# Neural-network predictions

ML-r²SCAN run on Y18Mg3Si10Se6S42 in No. 123 finished: shear elastic modulus = 31.9 GPa